# Output of a DFT surrogate for possibly hypothetical materials (not simulated directly)

ML-r²SCAN run on La2HfIr9 (P4/mmm) finished: lowest plasmon = 13.6 eV
ML-r2SCAN+rVV10 run on BaSnO4 (Cmcm, orthorhombic), at 300 K finished: frequency below which heat is carried (90%) = 209 cm-1
ML-r²SCAN run on V4Cr4Pd7Pt (R3m, rhombohedral) finished: volume = 14.4 Å³/atom
ML-r2SCAN+rVV10 and r2SCAN run on C4H12BKO12Na (P1, triclinic) finished: hole Frohlich coupling = 14.0
ML-r2SCAN+rVV10 run on F-43m NbFeSb(110) on P213 PdGa(110) finished: shortest distance across = 2.43 Å
ML-r²SCAN run on Ca2Rh7Si12 (P-6, hexagonal) finished: elastic constant (C33) = 268 GPa
ML-r²SCAN run on Ta13W6Pb (I4/mmm, tetragonal) finished: reflectance (633 nm) = 54.3 %
ML-r2SCAN + spin-orbit coupling run on TiSnO3 (R3m, rhombohedral) finished: r2SCAN gap with the coupling = 1.83 eV
ML-r²SCAN run on Co3Ir (P63/mmc, hexagonal) finished: vibrational free energy (600 K) = -136 meV/atom
ML-r²SCAN run on GdZr3Sc9Ga3Ni8 (P3m1, trigonal) finished: width of hyperbolic range = 0.000 eV
ML-r²SCAN run on Ge5N (C2/m, monoclinic) finished: universal anisotropy index = 0.81
ML-r²SCAN run on CsRb2Pt3 (P4/mmm, tetragonal) finished: cohesive energy with spin-orbit coupling = 3.00 eV/atom
ML-r²SCAN run on SrMgRhCu (Pmm2) finished: elastic constant (C33) = 67 GPa
ML-r2SCAN+U run on FePt3Se6Te2O24 (P1, triclinic) finished: predicted band gap with spin-orbit coupling = 0.71 eV
ML-HSE06 + spin-orbit coupling run on InAs/In0.5Ga0.5As on AlAs0.375Sb0.625(001) finished: predicted first layer's gap = 0.316 eV
ML-r²SCAN run on Li5Hf2NbPb2F22 (R-3m, rhombohedral) finished: hole mass (in the ab plane) = 4.9 m_e